Surrogate-model predictions

Crystal  Symmetry  System  Functional  Remark  Result
α-SnO  P4/nmm  Mg on Sn's site next to a vacancy of O  ML-estimated HSE06  -  binding energy of the complex for Mg_Sn[0] + v_O[0] → (Mg_Sn-v_O)[0] (> 0 is attractive) 0.72 eV
4H-SiC  P63mc  Ca on C's site next to a vacancy of C  ML-HSE06  shallow levels aren't counted  transition level ε(-/2-) measured from the VBM 2.62 eV
baddeleyite (zirconia)  -  silicon dopant on an oxygen site paired with a barium dopant on a zirconium site  surrogate HSE06  -  binding energy of the complex for neutral pair from neutral constituents (> 0 is attractive) 4.71 eV
α-alumina  R3̄c, no. 167  zirconium dopant on an aluminum site paired with a sodium dopant on an aluminum site  surrogate HSE06  shallow levels aren't counted  transition level ε(+/0) measured from the VBM 0.89 eV
monoclinic gallium oxide  -  hydrogen in an interstitial position paired with chromium in an interstitial position  estimated HSE06  shallow levels aren't counted  transition level ε(4+/3+) measured from the VBM 1.01 eV
rutile SnO2  P42/mnm  Re on Sn's site next to Ta on Sn's site  ML-estimated HSE06  -  binding energy of the complex for Re_Sn[3+] + Ta_Sn[+] → (Re_Sn-Ta_Sn)[4+] (> 0 is attractive) -0.83 eV
wurtzite aluminum nitride  P6₃mc, no. 186  oxygen dopant on a nitrogen site paired with a carbon dopant on an aluminum site  ML-estimated HSE06  -  binding energy of the complex for Fermi energy at the valence band edge (> 0 is attractive) 0.2 eV
C-type yttrium oxide  -  cobalt in an interstitial position paired with a calcium dopant on an yttrium site  surrogate HSE06  -  binding energy of the complex for Ca_Y[-] + Coᵢ[+] → (Ca_Y-Coᵢ)[0] (> 0 is attractive) 0.49 eV
diamond cubic silicon  Fd3̄m, no. 227  iron in an interstitial position paired with selenium at a substitutional site  ML-HSE06  -  binding energy of the complex for Se_Si[+] + Feᵢ[+] → (Se_Si-Feᵢ)[2+] (> 0 is attractive) 0.16 eV
zincblende Si₀.₅Ge₀.₅  -  palladium dopant on a germanium site paired with a gallium dopant on a germanium site, ordered mixed crystal  ML-predicted HSE06  -  binding energy of the complex for Fermi energy at the valence band edge (> 0 is attractive) 0.38 eV
2H-molybdenum disulfide  -  oxygen in an interstitial position paired with a calcium dopant on a molybdenum site  ML-estimated HSE06  shallow levels aren't counted  transition level ε(-/2-) measured from the VBM 0.75 eV
alpha-gallium nitride  -  sodium in an interstitial position paired with fluorine in an interstitial position  surrogate HSE06  -  binding energy of the complex for Fᵢ[0] + Naᵢ[+] → (Fᵢ-Naᵢ)[+] (> 0 is attractive) 0.47 eV
monoclinic HfO2  P21/c  Li on Hf's site next to Sc on Hf's site  ML-predicted HSE06  shallow levels aren't counted  transition level ε(+/0) measured from the VBM 0.58 eV
zircon-type ZrSiO₄  -  nitrogen dopant on an oxygen site paired with a carbon dopant on a zirconium site  ML-predicted HSE06  shallow levels aren't counted  transition level ε(+/0) measured down from the CBM 4.19 eV
cubic diamond (carbon)  -  oxygen at a substitutional site paired with nitrogen at a substitutional site  estimated HSE06  -  binding energy of the complex for N_C[0] + O_C[-] → (N_C-O_C)[-] (> 0 is attractive) 4.43 eV
rutile germanium dioxide  P4₂/mnm, no. 136  migration of the arsenic interstitial, +3 charge state  surrogate r2SCAN  -  migration barrier 2.12 eV
diamond-cubic germanium  Fd3̄m, no. 227  nickel in an interstitial position paired with nitrogen at a substitutional site  ML-predicted HSE06  -  binding energy of the complex for N_Ge[+] + Niᵢ[0] → (N_Ge-Niᵢ)[+] (> 0 is attractive) 0.4 eV
wurtzite zinc oxide  P6₃mc, no. 186  fluorine in an interstitial position paired with a manganese dopant on a zinc site  surrogate HSE06  -  binding energy of the complex for Fermi energy at the conduction band edge (> 0 is attractive) 0.27 eV
anatase titanium dioxide  I4₁/amd, no. 141  migration of the copper interstitial, +3 charge state  ML-estimated r2SCAN  -  migration barrier 1.07 eV
2H-WS2  P63/mmc  In on W's site next to Nb on W's site  surrogate HSE06  -  binding energy of the complex for In_W[-] + Nb_W[-] + h⁺ → (In_W-Nb_W)[-] (> 0 is attractive) -0.23 eV
zincblende gallium arsenide  -  titanium dopant on a gallium site paired with a magnesium dopant on a gallium site  ML-predicted HSE06  shallow levels aren't counted  transition level ε(0/-) measured from the VBM 0.98 eV
cubic boron arsenide  -  gallium dopant on an arsenic site paired with an aluminum dopant on a boron site  ML-predicted HSE06  shallow levels aren't counted  transition level ε(0/-) measured from the VBM 0.63 eV
zincblende zinc selenide  F4̄3m, no. 216  migration of the carbon interstitial, +4 charge state  surrogate HSE06  -  migration barrier 1.67 eV
CuAu-type In₀.₅Ga₀.₅As  -  manganese in an interstitial position paired with a bromine dopant on an arsenic site, ordered mixed crystal  surrogate HSE06  -  binding energy of the complex for Br_As[2+] + Mnᵢ[0] + e⁻ → (Br_As-Mnᵢ)[+] (> 0 is attractive) 0.26 eV